For comparison, K2NaFe0.99Pt0.01F6 has an ML-estimated highest Raman-active frequency of 553 cm⁻¹.